Rough figures, taken from calculations and perturbed at random

With approximate hybrid DFT (HSE06), we obtain for a complex of S at the N position and S at the N position (S$_{N}$–S$_{N}$) in wurtzite aluminum nitride a binding energy (positive = bound) for (S$_{N}$-S$_{N}$)[2+] from S$_{N}$[+] + S$_{N}$[+] of -0.8 eV. With approximate hybrid DFT (HSE06), we obtain for Sb$_{i}$ migration in rhombohedral yttrium oxyfluoride (q=-1) (remark: In r2SCAN the search met a form with two or more host atoms on other elements' sites, 1.8 eV under the path's top) a 2D migration barrier in the (0 0 1) plane of 1.55 eV. Calculations on a complex of Cl at the C position and Ti at the Si position (Cl$_{C}$–Ti$_{Si}$) in 4H-silicon carbide in #186 with approximate hybrid DFT (HSE06) yield a (3+/2+) triple donor level above the valence band of 1.71 eV. With approximate DFT (r2SCAN), we obtain for C$_{i}$ migration in zircon-type ZrSiO$_4$ (q=+4) a barrier to migration in the [0 0 1] direction of 1.91 eV. Calculations on a complex of Mg at the In position and a vacancy on the In sublattice (Mg$_{In}$–V$_{In}$) in bixbyite indium(III) oxide in #206 with approximate hybrid DFT (HSE06) yield a (0/-) acceptor level below the conduction band of 1.36 eV. With approximate hybrid DFT (HSE06), we obtain for Pd$_{i}$ migration in ordered zinc-blende Si$_{0.5}$Ge$_{0.5}$ (q=0) a migration energy (E$_m$) for three-dimensional transport of 0.42 eV. Calculations on a complex of Ge at the Y position and Zr at the Y position (Ge$_{Y}$–Zr$_{Y}$) in C-type yttria with approximate hybrid DFT (HSE06) (remark: some electrons of Ge_Y(-2) may be the host's own) yield a binding energy (positive = bound) for (Ge$_{Y}$-Zr$_{Y}$)[2-] from Ge$_{Y}$[2-] + Zr$_{Y}$[0] of 0.98 eV. With approximate hybrid DFT (HSE06), we obtain for P on Ge's site next to Sb on Ge's site in diamond-cubic Ge in Fd-3m a binding energy (positive = bound) for Fermi energy at mid-gap of -0.68 eV.